Properties predicted by machine learning for possibly hypothetical materials.

With ML-r2SCAN+rVV10 with HSE06 band edges, we obtain for Ni (001)/CdF2 (110) a Φ_Bn of 0.55 eV.

With ML-r2SCAN+rVV10 with HSE06 band edges, we obtain for Pt (001)/rutile-structured GeO2 (101) a Φ_Bn of 1.10 eV.

With ML-r2SCAN+rVV10 with HSE06 band edges, we obtain for In (101)/quartz-structured GeO2 (0001) a Φ_Bn of 0.19 eV.

With ML-r2SCAN+rVV10 with HSE06 band edges, we obtain for Cu (001)/MgSiN2 (100) a Φ_Bn of 3.26 eV.

Calculations on Pt (111)/LiCl (001) with ML-r2SCAN+rVV10 with HSE06 band edges yield a Φ_Bn of 4.85 eV.

Calculations on Pb (111)/BAs (110) with ML-r2SCAN+rVV10 with HSE06 band edges yield a Φ_Bn of 1.50 eV.

With ML-r2SCAN+rVV10 with HSE06 band edges, we obtain for Ni (001)/BaO-ended BaSnO3 (001) a Φ_Bn of -0.28 eV.

Calculations on Ga(010) on Si2N2O(110) (sinoite structure) with ML-r2SCAN+rVV10 with HSE06 band edges yield a Φ_Bn of 4.02 eV.

Calculations on V (110)/BP (110) with ML-r2SCAN+rVV10 with HSE06 band edges yield a Φ_Bn of 1.22 eV.

With ML-r2SCAN+rVV10 with HSE06 band edges, we obtain for Pt (001)/Li3PO4 (010) a Φ_Bn of 4.92 eV.

Calculations on Cu (111)/La2SiO5 (100) with ML-r2SCAN+rVV10 with HSE06 band edges yield a Φ_Bn of 2.85 eV.

Calculations on Zn (0001)/Na2O (111) with ML-r2SCAN+rVV10 with HSE06 band edges yield a Φ_Bn of 1.70 eV.

Calculations on Pb(001) on Ta2O5(111) (B-type pentoxide structure) with ML-r2SCAN+rVV10 with HSE06 band edges yield a Φ_Bn of 0.87 eV.

With ML-r2SCAN+rVV10 with HSE06 band edges, we obtain for Cu3Au (111)/Ca-ended CaSnO3 (010) a Φ_Bn of 0.89 eV.

Calculations on Au (001)/Y2Si2O7 (110) with ML-r2SCAN+rVV10 with HSE06 band edges yield a Φ_Bn of 3.23 eV.

With ML-r2SCAN+rVV10 with HSE06 band edges, we obtain for Ir (111)/LaInO3 (010) a Φ_Bn of 2.16 eV.

Calculations on Fe (110)/BeAl2O4 (100) with ML-r2SCAN+rVV10 with HSE06 band edges yield a Φ_Bn of 4.70 eV.

Calculations on RuAl (110)/HfSiO4 (101) with ML-r2SCAN+rVV10 with HSE06 band edges yield a Φ_Bn of 3.52 eV.

Calculations on Pd(111) on Li2O(111) (antifluorite structure) with ML-r2SCAN+rVV10 with HSE06 band edges yield a Φ_Bn of 5.19 eV.

Calculations on Pt3Sn (111)/K-ended KMgF3 (001) with ML-r2SCAN+rVV10 with HSE06 band edges yield a Φ_Bn of 5.56 eV.

With ML-r2SCAN+rVV10 with HSE06 band edges, we obtain for CuAu(101) on BN(0001) (layered boron nitride structure) a Φ_Bn of 3.53 eV.

With ML-r2SCAN+rVV10 with HSE06 band edges, we obtain for Pt(001) on La2O3(0001) (A-type sesquioxide structure) a Φ_Bn of 3.01 eV.

With ML-r2SCAN+rVV10 with HSE06 band edges, we obtain for Ta (110)/bixbyite-structured In2O3 (110) a Φ_Bn of -0.61 eV.

Calculations on Rh (111)/MgSiN2 (100) with ML-r2SCAN+rVV10 with HSE06 band edges yield a Φ_Bn of 3.46 eV.